Approximate values from a learned model for known or invented materials (not simulated directly)

Ta3Ni7 in C222, (010) surface
functional: ML-r²SCAN
work function: 4.72 eV

P63/mmc Zr2InN(10-10) on Pm-3m NbO(110)
functional: ML-r²SCAN+rVV10
remark: this method failed a lab check
work of separation: 1.77 J/m²